According to ML-r2SCAN+rVV10, a-Si0.45Al0.32Ca0.23O1.61 (remark: a learned potential made the glass) has an energy of formation of -3.17 eV atom⁻¹.
According to ML-r²SCAN, the (001) surface of Bi9Sb [Cmmm] has a r²SCAN adsorption energy of COOH of 0.07 eV.
At the ML model of the study of adsorption in HSE06 (starting from r2SCAN+rVV10's structures) level, a (110)-oriented surface of monoclinic KNa3Ga4Se6 [C2/m] shows a HSE06 adsorption energy of S of 0.00 eV.
According to ML-r²SCAN, monoclinic CsNbTa2O8 [P21/m] has a m_h* of 7.1 m_e.
At the ML-r²SCAN level, rhombohedral Sc6SO12 [R-3] shows a shear modulus G of 86 GPa.
At the ML-r2SCAN+U level, tetragonal Zr24RuV7O40 [I-4m2] shows an E_f of -3.14 eV atom⁻¹.
According to ML-HSE06, the V(O) defect in rhombohedral FrZnBP2O8 [R3] (remark: further charges may be stable) has an acceptor level (0/−1) above E_v of 6.18 eV.
According to ML-r²SCAN, Sr and Gd on each other's sites in SrGd2O4 [Pnma] (charge: 0) has an E_f (close antisite pair) of 1.15 eV.
At the ML-r²SCAN level, a dilute Sc solute in Pd [Fm-3m] shows a dissolution energy from the elemental solute of -3.69 eV.
At the ML-r²SCAN level, a neutral S vacancy in Ca12Y3As5S9 [R3m] (S-rich) shows an E_f of 5.31 eV.
According to ML-r²SCAN, the interface between FeAl and β-Ga2O3(100) has an interfacial energy σ of -2.15 J m-2.
At the ML-r²SCAN level, orthorhombic Lu2TeS2 [Immm] shows an electronic contribution to the dielectric constant from r2SCAN of 6.34.